- BiTlF6 (space group R-3): ML-r2SCAN effective hole mass 1.33 mₑ
- CuPd2Se3S2 (space group P4/mmm), (112) surface: ML-r2SCAN+rVV10 γ_surf 0.62 J m-2